* Ba(110)/bixbyite-type In2O3(110): ML-r2SCAN+rVV10 with HSE06 band edges n-type Schottky barrier -0.7 eV
* CuZn(110)/LiCl(110): ML-r2SCAN+rVV10 with HSE06 band edges n-type Schottky barrier 4.1 eV
* Ca(111)/LaScO3(100): ML-r2SCAN+rVV10 with HSE06 band edges n-type Schottky barrier 1.3 eV
* Al3Sc(111)/SrMoO4(112): ML-r2SCAN+rVV10 with HSE06 band edges n-type Schottky barrier 0.7 eV